MnSn(GaO3)2 (R-3) (at 300 K) was studied in ML-r2SCAN+U, where its phonon frequency below which 50% of the heat is carried equals 67 1/cm.